Crystal & Space group & Case & Functional & Result \\
\hline
Y2MgIr2Se7 & Fd-3m, cubic & 300 K & ML-r2SCAN & isotopically pure lattice thermal conductivity 4 W/(m K) \\
MgAl4As4S & R3m, rhombohedral & 300 K & ML-r2SCAN & isotopically pure lattice thermal conductivity 37 W/(m K) \\
YHfIrO6 & C2/m, monoclinic & 300 K & ML-r2SCAN & isotopically pure lattice thermal conductivity 7 W/(m K) \\
AsGaGe2Te6 & P1 & temperature: 300 & ML-r²SCAN+rVV10 & mean lattice thermal conductivity with one isotope of each element at 300 K by the Boltzmann equation in r2SCAN 1.1 W/(m K) \\
Pd3P2S8 & P-3m1 & - & ML-r2SCAN & mean lattice thermal conductivity with one isotope of each element at 300 K by the Boltzmann equation in r2SCAN 2.8 W/(m K) \\
Nb9Ir8AuZn2Ge7 & I-4m2 & temperature: 300 & ML-r2SCAN & mean lattice thermal conductivity with one isotope of each element at 300 K by the Boltzmann equation in r2SCAN 17 W/(m K) \\
MgSiMnFeO6 & Pc, monoclinic & 300 K & ML-r²SCAN+U & isotopically pure lattice thermal conductivity 4 W/(m K) \\
Zn2KSe2 & Imm2, orthorhombic & temperature: 300 & ML-r2SCAN & mean lattice thermal conductivity with one isotope of each element at 300 K by the Boltzmann equation in r2SCAN 1.4 W/(m K) \\
Bi3CoTe3S3 & P1, triclinic & temperature: 300 & ML-r²SCAN+rVV10 & mean lattice thermal conductivity with one isotope of each element at 300 K by the Boltzmann equation in r2SCAN 1.4 W/(m K) \\
RbPbAt3 & R3c, rhombohedral & temperature: 300 & ML-r²SCAN+rVV10 & mean lattice thermal conductivity with one isotope of each element at 300 K by the Boltzmann equation in r2SCAN 0.3 W/(m K) \\
LuOF & P4/nmm & - & ML-r²SCAN+rVV10 & mean lattice thermal conductivity with one isotope of each element at 300 K by the Boltzmann equation in r2SCAN 5 W/(m K) \\
Y2Zn2FeSi2O10 & P21/c, monoclinic & 300 K & ML-r²SCAN+U & isotopically pure lattice thermal conductivity 4 W/(m K) \\
Mg2InGa2CuS7 & P212121 & at 300 K & ML-r2SCAN & isotopically pure lattice thermal conductivity 4 W/(m K) \\
MnAlSi4Te4MoAu & I-4, tetragonal & - & ML-r²SCAN+rVV10 & mean lattice thermal conductivity with one isotope of each element at 300 K by the Boltzmann equation in r2SCAN 2.0 W/(m K) \\
ZnGa2SnP4 & P1, triclinic & - & ML-r2SCAN & mean lattice thermal conductivity with one isotope of each element at 300 K by the Boltzmann equation in r2SCAN 49 W/(m K) \\
Li3Ba2SrBi3 & P63/mcm, hexagonal & temperature: 300 & ML-r²SCAN+rVV10 & mean lattice thermal conductivity with one isotope of each element at 300 K by the Boltzmann equation in r2SCAN 2.0 W/(m K) \\
Rb2LiVSe4 & Fddd, orthorhombic & temperature: 300 & ML-r2SCAN & mean lattice thermal conductivity with one isotope of each element at 300 K by the Boltzmann equation in r2SCAN 0.4 W/(m K) \\
KCd2IO6 & P21/c, monoclinic & 300 K & ML-r2SCAN & isotopically pure lattice thermal conductivity 1.6 W/(m K) \\
Sr2BiScO6 & P21/c, monoclinic & 300 K & ML-r2SCAN & isotopically pure lattice thermal conductivity 4 W/(m K) \\
Fr10Li5Lu2Sc3F30 & Fm-3m & at 300 K & ML-r2SCAN & isotopically pure lattice thermal conductivity 0.8 W/(m K) \\
SrMg2In2N4 & Cm, monoclinic & 300 K & ML-r2SCAN & isotopically pure lattice thermal conductivity 6 W/(m K) \\
CaMgZnP2 & P3m1 & temperature: 300 & ML-r²SCAN+rVV10 & mean lattice thermal conductivity with one isotope of each element at 300 K by the Boltzmann equation in r2SCAN 6 W/(m K) \\
Cu2SnSiSe4 & P3121, trigonal & temperature: 300 & ML-r²SCAN+rVV10 & mean lattice thermal conductivity with one isotope of each element at 300 K by the Boltzmann equation in r2SCAN 0.7 W/(m K) \\
Ni2Te3O8 & C2/c & at 300 K & ML-r²SCAN+U & isotopically pure lattice thermal conductivity 4 W/(m K) \\
K4NiP2S8 & I4/mmm, tetragonal & - & ML-r²SCAN+rVV10 & mean lattice thermal conductivity with one isotope of each element at 300 K by the Boltzmann equation in r2SCAN 0.8 W/(m K) \\
Ag2B6Sb2Pt3O21 & Cmcm, orthorhombic & temperature: 300 & ML-r²SCAN+rVV10 & mean lattice thermal conductivity with one isotope of each element at 300 K by the Boltzmann equation in r2SCAN 4 W/(m K) \\
Au3NbAs4 & P-43m, cubic & - & ML-r2SCAN & mean lattice thermal conductivity with one isotope of each element at 300 K by the Boltzmann equation in r2SCAN 1.9 W/(m K) \\
Al4Sc6O15 & R3, rhombohedral & - & ML-r2SCAN & mean lattice thermal conductivity with one isotope of each element at 300 K by the Boltzmann equation in r2SCAN 7 W/(m K) \\
SrAu2(SO4)4 & C2/m, monoclinic & 300 K & ML-r2SCAN & isotopically pure lattice thermal conductivity 1.8 W/(m K) \\
ScAlWO6 & P312, trigonal & temperature: 300 & ML-r2SCAN & mean lattice thermal conductivity with one isotope of each element at 300 K by the Boltzmann equation in r2SCAN 8 W/(m K) \\
Ce2NBr3 & I41/a, tetragonal & 300 K & ML-r2SCAN & isotopically pure lattice thermal conductivity 1.1 W/(m K) \\
SrAl2Sn4BN9 & I-42m & - & ML-r2SCAN & mean lattice thermal conductivity with one isotope of each element at 300 K by the Boltzmann equation in r2SCAN 9 W/(m K) \\